Estimates, from a fitted model

For each compound: ML-estimated Young's modulus [gigapascals]; ML-estimated thermal conductivity [W/m·K]; ML-estimated polycrystalline bulk modulus [GPa]
cubic Nb₃.₇Si₀.₃ (Pm-3n): 160 11.4 187
Pnma Ti0.9Zr0.1FeSi: 266 6.3 178
NdPt₂B₂C: 227 13.3 214
Ba₀.₉₂Ni₄Sb₀.₇Si₁₁.₃: 168 17.6 119
Ba₄O₆Pd: 103 1.49 88
HfZrTiNbRhC₅: 359 13.2 252
SnH₃: 19.8 5.4 9.2
tetragonal SrLi₄Ca₄Cu₂ (P4/ncc): 21.1 43.6 20.5
Fe₀.₉₇Ni₀.₀₃: 198 68 156
LaY₂NbO₇: 187 1.00 127
AlCrMn₂: 199 15.2 122
Pd₂S: 93 2.60 139
NiGe₂Mg: 110 31.4 94
Ibam Ti6Ga5: 193 9.4 124
Ni₀.₂₄Ti₂.₇₆Si: 212 11.0 137
Fe₂AlB₄: 327 14.8 203
Lu₀.₄₈Fe₀.₅₂: 107 14.2 88
NaSi3: 66 6.6 49.6
Sc0.8Pr1.2Si2O7: 163 2.42 140
Ta0.4914V0.0486Fe0.37Al0.09: 262 9.6 217
tetragonal ScSi₃ (I4/mmm): 169 30.3 101
EuZr₃Al₈Au₂: 166 12.2 107
Cr₂V: 228 41.0 222
Mn3Cu1.5Ni0.5O8: 180 4.34 156
BaSm₂Ga₂O₇: 185 2.61 142
Fe₃Si₂: 217 4.83 185
Fe₂Se₃: 46.9 3.04 34.4
Yb₃Si₂: 85 1.91 62
Ba₀.₄₂Ni₄P₈.₉Sn₃.₁: 147 10.4 103
Pt₂Au: 153 65 247
GdNbTaTiVC5: 384 13.8 229
Co₂Cu₆PbS₁₀: 71 2.29 74